ML estimates for possibly hypothetical materials (not calculations):

[ML-HSE06+D3] Mg9CuAuSe5S5 (I4/m): ΔH_f = -1.31 eV atom⁻¹